Rough figures, taken from calculations and perturbed at random

Q: What does approximate r2SCAN give for the interstitial Fe atom carrying total charge 0 in ZnTe (F-43m) (zinc-blende, unpaired electrons: 2) (remark: The search reached its limit of time before it had tried every likely hop, so a lower path is likelier than usual; By HSE06's final energies the form with 4 unpaired electrons is 0.06 eV lower, but its own barrier failed a test)?
A: The long-range migration barrier (in all three dimensions) is 0.27 eV.

Task: estimate the approximate HSE06 result for the Mg_Si-Na_i complex in α-quartz SiO2 (remark: the host may rearrange around Mg_Si(0)).
Answer: binding energy (positive if they attract) (between neutral defects) 7.36 eV